Surrogate-model predictions

ML-estimated r²SCAN predicts that V_O-mediated C_O diffusion in bixbyite scandium(III) oxide (charge state +2) has a migration barrier of 1.77 eV.
ML-predicted r²SCAN predicts that Sb interstitial migration in garnet Y3Al5O12 (charge state -1) has a migration barrier of 0.9 eV.
surrogate r²SCAN predicts that Hf migration by the interstitial mechanism in LiTaO3 (R3c) (rhombohedral, charge +2) has a migration barrier of 1.97 eV.
surrogate r²SCAN gives I migration by the vacancy mechanism in GeO2 (P42/mnm) (rutile, on O's site, paired with a vacancy of O, charge +1) a migration barrier of 4.37 eV.
ML-r²SCAN predicts that Re interstitial migration in diamond-cubic carbon (charge state +1) has a migration barrier of 4.15 eV.
estimated HSE06 gives W interstitial migration in diamond-cubic elemental silicon (charge state 0) a migration barrier of 2.09 eV.
surrogate HSE06 predicts that Ca migration by the interstitial mechanism in YOF (R-3m) (rhombohedral, charge +2) has a migration barrier of 1.71 eV.
ML-predicted r²SCAN predicts that V_C-mediated S_C diffusion in 4H-carborundum (charge state +2) has a migration barrier of 4.67 eV.
ML-predicted r²SCAN gives F migration by the interstitial mechanism in Ta (Im-3m) (bcc) a migration barrier of 0.76 eV.
estimated r²SCAN gives Pd interstitial migration in zinc-blende gallium(III) arsenide (charge state 0) a migration barrier of 0.3 eV.
ML-HSE06 gives S interstitial migration in zinc-blende aluminium arsenide (charge state +2) a migration barrier of 1.36 eV.
ML-HSE06 predicts that vanadium migration by the interstitial mechanism in ZnTe (F-43m) (zinc-blende, charge 0) has a migration barrier of 1.1 eV.
ML-r²SCAN gives B interstitial migration in bcc niobium metal a migration barrier of 0.94 eV.
ML-r²SCAN gives Ca interstitial migration in bulk 2H-molybdenum(IV) sulfide (charge state +2) a migration barrier of 1.4 eV.
ML-predicted r²SCAN gives V_Ga-mediated W_Ga diffusion in β-gallia (charge state 0) a migration barrier of 3.18 eV.
estimated r²SCAN predicts that Zr migration by the vacancy mechanism in TiN (Fm-3m) (rock-salt, on N's site, paired with a vacancy of N) has a migration barrier of 3.74 eV.
estimated r²SCAN gives Sn interstitial migration in tetragonal zirconium oxide (charge state +4) a migration barrier of 2.63 eV.
ML-predicted r²SCAN predicts that V_Ti-mediated Ta_Ti diffusion in anatase titania (charge state -3) has a migration barrier of 2.77 eV.
ML-predicted r²SCAN predicts that V_Te-mediated Br_Te diffusion in zinc-blende cadmium(II) telluride (charge state +1) has a migration barrier of 1.57 eV.
ML-HSE06 gives Fe interstitial migration in zircon-type ZrSiO4 (charge state +1) a migration barrier of 0.44 eV.
ML-predicted r²SCAN gives V_O-mediated N_O diffusion in monoclinic hafnium dioxide (charge state -1) a migration barrier of 3.03 eV.
estimated r²SCAN gives Pt interstitial migration in β-trisilicon tetranitride (charge state +2) a migration barrier of 0.61 eV.
surrogate r²SCAN gives V_Ni-mediated La_Ni diffusion in fluorite-type nickel disilicide a migration barrier of 3.71 eV.
surrogate r²SCAN predicts that Zr interstitial migration in bulk 2H-tungsten(IV) selenide (charge state +1) has a migration barrier of 1.73 eV.
estimated r²SCAN predicts that V_Si-mediated Ti_Si diffusion in orthorhombic nickel monosilicide has a migration barrier of 1.68 eV.
ML-predicted r²SCAN predicts that Co interstitial migration in bixbyite yttrium(III) oxide (charge state -1) has a migration barrier of 1.27 eV.
ML-predicted r²SCAN predicts that V_O-mediated Br_O diffusion in α-quartz silicon dioxide (charge state +1) has a migration barrier of 4.84 eV.
ML-r²SCAN predicts that Sc migration by the interstitial mechanism in HfSiO4 (I41/amd) (zircon-type, charge +1) has a migration barrier of 0.28 eV.
ML-predicted HSE06 gives Au interstitial migration in fluorite-type calcium difluoride (charge state +3) a migration barrier of 2.18 eV.